Machine-learning estimates, not calculations

We ran ML-r²SCAN+rVV10 on Ni2Si (100) [Pnma] deposited on MgSiN2 (010) [Pna21] (remark: this method failed a lab check: work of separation) and found that its work of separation is 2.37 J m⁻².

When PdSb2 (110) [Pa-3] deposited on La (111) [Fm-3m] is calculated with ML-r²SCAN+rVV10, the work of separation is 2.7 J m⁻².

When Sr(111) on CaWO4(001) (scheelite structure) is calculated with ML-r²SCAN+rVV10 (remark: this method failed a lab check: a work of adhesion's change between two substrates), the work of separation is 1.09 J m⁻².

We ran ML-r²SCAN+rVV10 on Nb3Al2C (100) [P4132] deposited on CaO2 (001) [I4/mmm] (remark: this method failed a lab check: work of separation) and found that its work of separation is 7.82 J m⁻².

We ran ML-r²SCAN+rVV10 on Ti6O (10-10) [P-31c] deposited on Os (10-11) [P63/mmc] and found that its work of separation is 5.74 J m⁻².

We ran ML-r²SCAN+rVV10 on P63/mmc Sm(0001) on R-3m CdCN2(01-12) (remark: this method failed a lab check: work of separation) and found that its work of separation is 1.78 J m⁻².

When Pnma SrNbO3(100) on Fd-3m PrPt2(110) is calculated with ML-r²SCAN+rVV10, the work of separation is 2.75 J m⁻².

We ran ML-r²SCAN+rVV10 on CdTe (100) [F-43m] deposited on MgWO4 (11-1) [P2/c] and found that its work of separation is 0.36 J m⁻².

When Be (0001) [P63/mmc] deposited on ThP (100) [Fm-3m] is calculated with ML-r²SCAN+rVV10, the work of separation is 1.72 J m⁻².

We ran ML-r²SCAN+rVV10 on IrGe4 (0001) [P3121] deposited on SrBiO3 (011) [P21/c] (remark: this method failed a lab check: work of separation) and found that its work of separation is 1.58 J m⁻².

We ran ML-r²SCAN+rVV10 on GeAsSe (001) [Pnna] deposited on Rb2CaH4 (001) [I4/mmm] and found that its work of separation is 0.23 J m⁻².

When KI (110) [Fm-3m] deposited on CaWO4 (112) [I41/a] is calculated with ML-r²SCAN+rVV10, the work of separation is 0.37 J m⁻².

When Pbam Y4C5(010) on Pnma Ni2Si(001) is calculated with ML-r²SCAN+rVV10, the work of separation is 3.34 J m⁻².

We ran ML-r²SCAN+rVV10 on Pt(001) on HfGeO4(001) (scheelite structure) (remark: this method failed a lab check: a work of adhesion's change between two substrates) and found that its work of separation is 0.95 J m⁻².

When Fddd BaAu2P4(011) on Fm-3m HgF2(111) is calculated with ML-r²SCAN+rVV10, the work of separation is 1.87 J m⁻².

When Ni3Ge (111) [Pm-3m] deposited on ThGe (100) [Fm-3m] is calculated with ML-r²SCAN+rVV10, the work of separation is 2.87 J m⁻².

When CdAs2 (100) [I4122] deposited on Be2C (111) [Fm-3m] is calculated with ML-r²SCAN+rVV10, the work of separation is 0.57 J m⁻².

When SrPd5 (11-21) [P6/mmm] deposited on AlTi4N3 (0001) [P63/mmc] is calculated with ML-r²SCAN+rVV10, the work of separation is 4.39 J m⁻².

When CsCl (100) [Pm-3m] deposited on NaErS2 (10-14) [R-3m] is calculated with ML-r²SCAN+rVV10, the work of separation is 0.4 J m⁻².

We ran ML-r²SCAN+rVV10 on TiN (100) [Fm-3m] deposited on Th2N2Te (103) [I4/mmm] (remark: this method failed a lab check: work of separation) and found that its work of separation is 1.06 J m⁻².

When Ir (100) [Fm-3m] deposited on Ag2O (110) [Pn-3m] is calculated with ML-r²SCAN+rVV10 (remark: this method failed a lab check: work of separation), the work of separation is 2.98 J m⁻².

When Ca (111) on top of MoSi-terminated Mo3Si (001) is calculated with ML-r²SCAN+rVV10 (remark: this method has passed no lab check, and failed one on pairs that react), the work of separation is 2.37 J m⁻².

We ran ML-r²SCAN+rVV10 on P6/mmm YB2(10-10) on F-43m BeS(110) (remark: this method failed a lab check: work of separation) and found that its work of separation is 1.8 J m⁻².

When Ti5Te4 (110) [I4/m] deposited on Ga2O3 (01-12) [R-3c] is calculated with ML-r²SCAN+rVV10 (remark: this method failed a lab check: work of separation), the work of separation is 1.05 J m⁻².

When HfZrO4 (001) [P-1] [baddeleyite (001)] deposited on SiO2 (001) [P41212] is calculated with ML-r²SCAN+rVV10, the work of separation is 3.11 J m⁻².

We ran ML-r²SCAN+rVV10 on Na (110) on top of B-terminated TaB2 (0001) (remark: this method has passed no lab check, and failed one on pairs that react) and found that its work of separation is 1.82 J m⁻².

When MgPd (110) [Pm-3m] deposited on ZrRu (100) [Pm-3m] is calculated with ML-r²SCAN+rVV10, the work of separation is 3.12 J m⁻².

When Cmcm ZrSi2(010) on I41/a CaZnF4(101) is calculated with ML-r²SCAN+rVV10 (remark: this method failed a lab check: work of separation), the work of separation is 1.82 J m⁻².

When ZnSiO3 (100) [C2/c] deposited on CdBr2 (0001) [P63mc] is calculated with ML-r²SCAN+rVV10, the work of separation is 0.31 J m⁻².

We ran ML-r²SCAN+rVV10 on Hf2S (0001) [P63/mmc] deposited on Al (100) [Fm-3m] and found that its work of separation is 3.65 J m⁻².

When LiCoO2 (0001) [R-3m] deposited on La2Pd2O5 (110) [P42/m] is calculated with ML-r²SCAN+rVV10, the work of separation is 1.48 J m⁻².

When CoPt (100) [P4/mmm] deposited on ZrOS (100) [P213] is calculated with ML-r²SCAN+rVV10 (remark: this method failed a lab check: work of separation), the work of separation is 2.29 J m⁻².